Estimated by a model fitted to DFT

ThRh3 (110) grown on ScAuSn (110) by ML-predicted r²SCAN+rVV10 (remark: this method failed a lab check: work of separation) -> ideal work of separation 3.9 J/m^2
SrP (10-10) grown on Ag2SeO4 (011) by ML-predicted r²SCAN+rVV10 -> ideal work of separation 1.9 J/m^2